Surrogate-model predictions for possibly hypothetical materials (not calculations)

Q: What does ML-r2SCAN+U give for K5Ba3Bi4Hf4O24 (P-43m) (remark: without LO-TO splitting)?
A: The ω_max(Γ) is 745 1/cm.

Task: estimate the ML-DFT-HSE06 result for Ga8Al7BiP16 (I-42m).
Answer: estimated VBM–CBM gap 0.5 eV

Q: What does ML-DFT-HSE06 give for Fr2TlVF6 (#166)?
A: The electronic part of the relative permittivity (ε_el) is 2.6.

Task: estimate the ML-r2SCAN+rVV10 with HSE06 band edges result for Sn(100) on a Si3N4(10−10) (β-silicon nitride structure) substrate.
Answer: Schottky barrier to the conduction band 3.5 eV

Q: What does ML-r2SCAN+rVV10 give for ML PtTe2 contacted by In(101)?
A: The ideal work of separation (unrelaxed) is 0.6 J/m².

Task: estimate the ML-DFT-r2SCAN result for the Pa2Sn4O9(001) surface (#87).
Answer: surface energy per unit area 0.2 J/m²

Task: estimate the ML-DFT-r2SCAN result for the (10-14) surface of KLi2Pr2AmS6 (R-3m).
Answer: surface energy per unit area 0.5 J/m²

Task: estimate the ML-r2SCAN with hybrid band edges result for a-Tb0.8Ti0.2O1.6/GaN (remark: a learned potential made the glass; this method failed a lab check; 4f levels left out).
Answer: ΔE_c (insulator relative to the semiconductor) 1.4 eV

Q: What does ML-DFT-r2SCAN give for Ru3Si (Pnma)?
A: The ρ(300 K) is 77 μΩ cm.

Q: What does ML-DFT-r2SCAN give for the a-HfO2–MoCd interface (remark: a learned potential made the glass; this method failed a lab check)?
A: The Φ_m,eff is 3.8 eV.

Q: What does ML-DFT-r2SCAN give for Ag2MnGeS4 (#121)?
A: The effective mass (holes) is 1.8 m_0.

Task: estimate the ML-DFT-HSE06 result for FrAg2GdCl6 (R3).
Answer: estimated VBM–CBM gap 4.5 eV

Task: estimate the ML-DFT-r2SCAN result for Li2Pd2Ge (R-3m).
Answer: shear modulus of elasticity 33 GPa

Task: estimate the ML-DFT-r2SCAN result for the Hf impurity in Al at T = 850 K.
Answer: segregation free energy at grain boundaries (ΔF_seg) -0.3 eV

Q: What does ML-r2SCAN+rVV10 with HSE06 band edges give for a trigonal Se(10-10)/hexagonal MoSe2(0001) heterostructure?
A: The valence band offset of the film with respect to the substrate is 0.0 eV.

Task: estimate the ML-HSE06 with spin–orbit coupling result for the interface of AlAs1−xSbx (x = 0.8125) with In0.3125Ga0.6875As0.3125Sb0.6875 on InP(001) (remark: this method failed a lab check).
Answer: conduction band offset of the second layer with respect to the first layer -0.4 eV

Q: What does ML-r2SCAN+rVV10 with HSE06 band edges give for ML PtS2 contacted by Ta2Se (remark: this method failed a lab check)?
A: The Schottky barrier to the conduction band is 0.5 eV.

Q: What does ML-r2SCAN+rVV10 with HSE06 band edges give for Cu on Ba's site in BaCu2S2 (I41/amd) (in the growth that favours it most) (remark: further charges may be stable)?
A: The ΔH_f (E_F = E_VBM + E_g/2) is 0.9 eV.

Q: What does ML-DFT-r2SCAN give for HfPt5In (P4/mmm)?
A: The estimated VBM–CBM gap is 0.0 eV.

Q: What does ML-DFT-HSE06 give for a Sr-on-Br antisite defect (Sr_{Br}) in Sr4OBr6 (#186) (remark: further charges may be stable)?
A: The trap level E_t − E_v (0/+1) is 4.3 eV.

Task: estimate the ML-DFT-r2SCAN result for La2OSeF2 (#176).
Answer: electron effective mass m* 2.2 m_0

Q: What does ML-r2SCAN+rVV10 give for Pm-3m KHgF3(110) on P42/nmc HfO2(001) (remark: this method failed a lab check)?
A: The W_sep is 1.5 J/m².

Task: estimate the ML-DFT-r2SCAN result for the In2Ti2O7(010) surface (#12) (from the bulk band edges).
Answer: ionization energy 7.4 eV

Task: estimate the ML-r2SCAN+U result for Ba4Cu2O7 (#14).
Answer: shear modulus of elasticity 42 GPa